Please note that all values here are machine-learned estimates of the indicated method's results, not actual calculations or measurements. Some random noise has been added.

The estimated HSE06 number for the incremental binding energy (separate cluster and interstitial minus the combined complex, all neutral) of the vacancy-centred C3V cluster in Ge with interstitial S attached is 3.70 eV.
At the estimated r2SCAN level, the segregation energy (final minus initial energy as the dopant leaves the semiconductor interior for the best interface site) for W at an interstitial site at the interface of Si(111) with an overlayer of ZrW2 (remark: an idealized interface) is -2.4 eV.
Q: What is the estimated r2SCAN interfacial segregation energy for LaIr2 on Si(110) with the S interstitial at the interface (remark: an idealized interface)? A: -3.3 eV.
The estimated r2SCAN prediction for the interfacial work of separation of RuAl(110) bonded to LaAlO3(10-14) (rhombohedral perovskite structure) with O at a coverage of 0.42 ML in between (remark: not checked against measurements) is 1.97 J/m2.
